Estimated by a model fitted to DFT

With ML-estimated hybrid DFT (HSE06), we obtain for aluminum-site gallium next to aluminum-site lutetium (Ga_Al–Lu_Al) in alpha-Al2O3 (space group R-3c) a binding energy (positive if they attract) (Ga_Al(-2) + Lu_Al(0) → Ga_Al–Lu_Al(-2)) of 0.53 eV.
Calculations on nitrogen-site fluorine next to a nitrogen-site vacancy (F_N–V_N) in GaN with ML-hybrid DFT (HSE06) yield a binding energy (positive if they attract) (Fermi level at mid-gap) of -0.69 eV.
With ML-predicted hybrid DFT (HSE06), we obtain for indium-site phosphorus next to oxygen-site sulfur (P_In–S_O) in bixbyite In2O3 (space group Ia-3) a binding energy (positive if they attract) (Fermi level at mid-gap) of 0.35 eV.
With surrogate hybrid DFT (HSE06), we obtain for an oxygen-site vacancy next to chromium at an interstitial site (V_O–Cr_i) in ferroelectric orthorhombic HfO2 a binding energy (positive if they attract) (v_O(+2) + Cr_i(+4) → v_O–Cr_i(+6)) of -0.85 eV.
Calculations on zirconium-site tantalum next to chlorine at an interstitial site (Ta_Zr–Cl_i) in monoclinic ZrO2 (space group P21/c) with ML-predicted hybrid DFT (HSE06) yield a binding energy (positive if they attract) (Fermi level at the conduction band's bottom) of 0.35 eV.
With ML-estimated hybrid DFT (HSE06), we obtain for silicon-site carbon next to carbon at an interstitial site (C_Si–C_i) in beta-Si3N4 a binding energy (positive if they attract) (C_Si(0) + C_i(-1) → C_Si–C_i(-1)) of 2.98 eV.
With estimated hybrid DFT (HSE06), we obtain for silicon-site iron next to silicon-site lithium (Fe_Si–Li_Si) in low quartz (SiO2) a binding energy (positive if they attract) (between neutral defects) of 1.98 eV.
Calculations on aluminum-site germanium next to carbon at an interstitial site (Ge_Al–C_i) in AlN with ML-predicted hybrid DFT (HSE06) yield a binding energy (positive if they attract) (Ge_Al(+1) + C_i(0) → Ge_Al–C_i(+1)) of 0.23 eV.
Calculations on scandium-site lutetium next to scandium-site tungsten (Lu_Sc–W_Sc) in C-type Sc2O3 with estimated hybrid DFT (HSE06) yield a binding energy (positive if they attract) (Fermi level at the conduction band's bottom) of 0.17 eV.
With ML-predicted hybrid DFT (HSE06), we obtain for interstitial F next to interstitial Li in diamond cubic Si (space group Fd-3m) a binding energy (positive if they attract) (F_i(+1) + Li_i(+1) → F_i–Li_i(+2)) of -0.14 eV.
Calculations on silicon-site cadmium next to fluorine at an interstitial site (Cd_Si–F_i) in 4H-SiC with ML-predicted hybrid DFT (HSE06) yield a binding energy (positive if they attract) (between neutral defects) of 2.54 eV.
Calculations on Ge on Zn's site next to Mg on Zn's site in wurtzite ZnO (space group P63mc) with ML-estimated hybrid DFT (HSE06) yield a binding energy (positive if they attract) (Ge_Zn(+1) + Mg_Zn(0) → Ge_Zn–Mg_Zn(+1)) of -0.01 eV.
Calculations on hafnium-site molybdenum next to hafnium-site titanium (Mo_Hf–Ti_Hf) in HfSiO4 (space group I41/amd) with ML-estimated hybrid DFT (HSE06) yield a binding energy (positive if they attract) (between neutral defects) of 0.06 eV.
With surrogate hybrid DFT (HSE06), we obtain for cadmium-site carbon next to a tellurium-site vacancy (C_Cd–V_Te) in CdTe a binding energy (positive if they attract) (C_Cd(0) + v_Te(0) → C_Cd–v_Te(0)) of 0.86 eV.
Calculations on B on La's site next to Mo on La's site in hexagonal La2O3 (space group P-3m1) with ML-predicted hybrid DFT (HSE06) yield a binding energy (positive if they attract) (B_La(0) + Mo_La(+1) → B_La–Mo_La(+1)) of 0.68 eV.
With surrogate hybrid DFT (HSE06), we obtain for indium-site germanium next to nitrogen at an interstitial site (Ge_In–N_i) in InP a binding energy (positive if they attract) (Fermi level at mid-gap) of 0.57 eV.